Estimated by a model fitted to DFT

| crystal | space group | case | theory | remark | result |
|---|---|---|---|---|---|
| Si (elemental silicon) | - | interstitial Ni atom complexed with an interstitial vanadium atom | estimated DFT-HSE06 | shallow levels aren't counted | (+1/0) donor level above the valence band 0.89 eV |
| rhombohedral perovskite lanthanum aluminium oxide | - | ($\mathrm{Na_{Al}}$–$\mathrm{Y_{Al}}$) defect complex | ML-predicted DFT-HSE06 | shallow levels aren't counted | (0/−2) transition level above the valence band 0.97 eV |
| monoclinic HfO2 | P21/c | As on O's site next to La on Hf's site | surrogate DFT-HSE06 | shallow levels aren't counted | (+4/+2) transition level above the valence band 1.9 eV |
| cassiterite (tin(IV) oxide) | - | ($\mathrm{C_{O}}$–$\mathrm{v_{O}}$) defect complex | ML-DFT-HSE06 | shallow levels aren't counted | (+6/+4) transition level above the valence band 0.98 eV |